Values estimated by a neural network (not simulated directly).

orthorhombic CrGa2Bi3O9 (Pnma) by ML-r2SCAN+U -> effective mass of holes 4.6 m_0
Sr3CdTa2O9 (C2) by ML-r2SCAN -> effective mass of holes 2.06 m_0